Machine-learning estimates, not calculations

* zirconium(IV) oxide (P2₁/c), Sᵢ migration, monoclinic, q = 0: estimated r²SCAN migration barrier 1.82 eV
* hafnium(IV) oxide (P2₁/c), As–vacancy pair moving on the O sublattice, monoclinic, q = -1: estimated HSE06 migration barrier 3.55 eV
* bromellite (beryllium monoxide), (Si_Be–V_Be) defect complex: ML-HSE06 (remark: shallow levels aren't counted) charge-state transition level (+1/0) under the CBM 8.31 eV
* titanium(IV) oxide (I4₁/amd), Hᵢ migration, anatase, q = -1: surrogate HSE06 migration barrier 0.71 eV
* hexagonal lanthanum sesquioxide, (Sn_La–Beᵢ) defect complex: surrogate HSE06 Eb (energy released on pairing) for (Sn_La-Beᵢ)[+1] from Sn_La[-1] + Beᵢ[+2] 0.91 eV
* β-Si3N4 (P63/m), As on N's site next to Y on Si's site: surrogate HSE06 Eb (energy released on pairing) for neutral pair from neutral constituents 1.37 eV
* sinoite (disilicon dinitride oxide), (As_N–Cᵢ) defect complex: estimated HSE06 (remark: shallow levels aren't counted) charge-state transition level (+1/0) referenced to the VBM 2.34 eV
* β-gallium sesquioxide, (Br_O–V_Ga) defect complex: ML-HSE06 (remark: shallow levels aren't counted) charge-state transition level (-1/-2) under the CBM 2 eV